non-crystalline Al0.69Hf0.31O0.97N0.457
functional: ML-DFT-r2SCAN
remark: a learned potential made the glass
static dielectric constant: 13.2

TaPt5Si (110) surface in P4/mmm
functional: ML-DFT-r2SCAN
work function: 5.08 eV

YGe(010)/Bi2Ru2O7(110) interface
functional: ML-r²SCAN+rVV10
remark: this method failed a lab check
work of separation: 3.48 J/m2

Fm-3m YP(100) on P21/m TiS3(001)
functional: ML-r²SCAN+rVV10 with HSE06 band edges
remark: this method failed a lab check
Schottky barrier to the conduction band: 0.18 eV

SrZrO3/BaHf0.75Sn0.25O3 heterojunction, pseudomorphic on Ba0.5Sr0.5Zr0.25Sn0.75O3(001)
functional: an ML model of a dielectric-dependent hybrid + spin-orbit coupling
remark: this method failed a lab check
hole barrier from SrZrO3 into BaHf0.75Sn0.25O3: -0.02 eV

WS2 in R3m, nitrogen incorporated on the sulfur sublattice (NS), optimal growth conditions for forming the defect
functional: ML-r²SCAN+rVV10 with HSE06 band edges
remark: further charges may be stable
midgap formation energy: 0.77 eV

TiAu2Zn in P4/mmm
functional: ML-DFT-r2SCAN
plasma energy: 5.61 eV

Be4ZrS4 in I-42m
functional: ML-DFT-r2SCAN
plasma energy: 2.12 eV

Se3GaAl2 in P63/mmc
functional: ML-DFT-r2SCAN
formation energy per atom: -0.84 eV per atom

In0.4375Ga0.5625As0.1875Sb0.8125/Zn0.3125Mg0.6875Te heterojunction, pseudomorphic on InP(001)
functional: ML-HSE06 + spin-orbit coupling
remark: this method failed a lab check
electron barrier from In0.4375Ga0.5625As0.1875Sb0.8125 into Zn0.3125Mg0.6875Te: 0.71 eV

K3BiW2O10 in C2
functional: ML-DFT-r2SCAN
static dielectric constant ε_0: 11.2

TlCeAuSe3 in Cmcm
functional: ML-DFT-HSE06
estimated bandgap: 1.31 eV

Ag2PO3F in C2/c, carbon incorporated on the oxygen sublattice (CO)
functional: ML-DD-RSH-CAM
remark: further charges may be stable
trap level E_t − E_v (0/-): 2.77 eV

Te2O5(10-1) covered by YN(100), coincidence cell 3
functional: ML-r²SCAN+rVV10 with HSE06 band edges
hole barrier from YN into Te2O5: 2.19 eV

crystalline ScPd on amorphous HfSiO4
functional: ML-DFT-r2SCAN
remark: a learned potential made the glass
unrelaxed W_sep: 2.71 J/m2

CaTiO3(001)–Cu3Au(111) interface
functional: ML-r²SCAN+rVV10 with HSE06 band edges
Schottky barrier to the conduction band: 0.36 eV

Hf6N5S in C2/m
functional: ML-DFT-r2SCAN
plasma energy: 5.39 eV

R-3m RbLuS2(0001) on I4/mmm KAgO(101)
functional: ML-r²SCAN+rVV10 with HSE06 band edges
hole barrier from RbLuS2 into KAgO: 0.52 eV

V2Pd3Pt4 in C2/m
functional: ML-DFT-r2SCAN
formation energy per atom: -0.40 eV per atom

Pm-3m TaIr3(111) on Pnma IrSi(010)
functional: ML-r²SCAN+rVV10
remark: this method failed a lab check
work of separation: 4.81 J/m2

V4AuGaN2 in Fm-3m
functional: ML-DFT-PBEsol
shear modulus: 105 GPa

ThGe(100)/LaCuOS(001) interface
functional: ML-r²SCAN+rVV10 with HSE06 band edges
remark: this method failed a lab check
Schottky barrier to the conduction band: 1.75 eV

La2Ni3Si5 in Ibam
functional: ML-DFT-r2SCAN
bulk modulus B_0: 127 GPa

Ti2Sb in Pnnm, (100) surface
functional: ML-DFT-r2SCAN
work function: 3.99 eV

non-crystalline Ge0.54Al0.38Sr0.08O1.413N0.211
functional: an ML model of a learned potential
volumetric mass density: 3.56 g/cc

Al2Ag2As4SeS7 in C2
functional: ML-DFT-HSE06
ε_inf: 6.84

Be2GeSiN4 in I-4, temp. 300 K
functional: ML-DFT-r2SCAN
κ_lat without phonon-isotope scattering: 112 W m⁻¹ K⁻¹

NbZnAl (121) surface in Imma
functional: ML-RPBE
E_ads(N) from RPBE: -1.44 eV

CsCuS4 in P212121, copper–cesium anti-site defect pair, charge: 0
functional: ML-DFT-r2SCAN
swap energy ΔE_swap for two nearby atoms: 2.39 eV

CoAl(110)/YScO3(100) interface
functional: ML-r²SCAN+rVV10
remark: this method failed a lab check
work of separation: 1.64 J/m2

non-crystalline Si0.61Y0.34Ti0.05O1.696N0.089
functional: ML-DFT-r2SCAN
remark: a learned potential made the glass
per-atom formation energy: -3.12 eV per atom

β-Al1.25Ga0.75O3/β-Al1.5In0.25Ga0.25O3 on β-Al0.5In0.25Ga1.25O3(010)
functional: an ML model of a dielectric-dependent hybrid + spin-orbit coupling
remark: this method failed a lab check
hole barrier from β-Al1.25Ga0.75O3 into β-Al1.5In0.25Ga0.25O3: 0.14 eV